Rough figures, taken from calculations and perturbed at random

Task: estimate the approximate HSE06 result for substitutional P on the Si site immediately neighbouring C substituting for O in α-quartz SiO2 (remark: C_O–P_Si(-1) is lower with its parts further apart).
Answer: binding energy (Fermi level at the conduction band's bottom) 0.04 eV

Q: What does approximate r2SCAN give for the Zr interstitial [+1] in ZnSe [F-43m] (zinc-blende, unpaired electrons: 3) (remark: The search reached its limit of time before it had tried every likely hop, so a lower path is likelier than usual; If the spin changes on the way, to 1 unpaired electrons, the barrier in r2SCAN could be as low as 0.78 eV)?
A: The kinetic barrier to long-range diffusion (in all three dimensions) is 1.77 eV.

Task: estimate the approximate HSE06 result for Cl substituting for Se with one Cl atom in place of a host Se atom as its nearest neighbour in bulk 2H-WSe2.
Answer: binding energy in the neutral charge state 0.63 eV

Task: estimate the approximate HSE06 result for the first-neighbour pair formed by substitutional Ti on the In site and the Zn_In substitutional defect in bixbyite In2O3.
Answer: energy lowering upon pairing, Ti_In(+1) + Zn_In(-1) → Ti_In–Zn_In(0) 0.47 eV

Task: estimate the approximate HSE06 result for Ca_i, q = +2 in GaAs [F-43m] (zinc-blende).
Answer: migration energy (in all three dimensions) 1.4 eV

Task: estimate the approximate HSE06 result for P on Si's site next to a vacancy of O in HfSiO4 [I41/amd].
Answer: +3/+1 level below the conduction band minimum 4.53 eV

Q: What does approximate HSE06 give for a Mg atom occupying a Hf site beside Mg replacing a Hf atom in m-HfO2 (remark: Mg_Hf–Mg_Hf(-4) may not be converged)?
A: The binding energy with the Fermi level at mid-gap is -0.39 eV.

Q: What does approximate r2SCAN give for interstitial C in WC-type TaN?
A: The rate-limiting migration barrier (in all three dimensions) is 2.65 eV.

Q: What does approximate HSE06 give for a nearest-neighbor pair of Ti replacing a Mo atom and O replacing a S atom in 2H-MoS2?
A: The location of ε(-1/-2) above the valence band edge is 0.23 eV.

Q: What does approximate HSE06 give for the nearest-neighbour pair of one B atom in place of a host C atom and a single C vacancy in C [Fd-3m]?
A: The energy gain upon B_C(-1) + v_C(-1) → B_C–v_C(-2) is -1.17 eV.

Q: What does approximate HSE06 give for a H atom at an interstitial site beside a H atom at an interstitial site in fluorite CaF2?
A: The binding energy of the complex formed via H_i(+1) + H_i(+1) → H_i–H_i(+2) is -0.14 eV.

Q: What does approximate HSE06 give for interstitially diffusing As [+3] in LiTaO3 [R3c] (rhombohedral)?
A: The kinetic barrier to long-range diffusion (in all three dimensions) is 3.22 eV.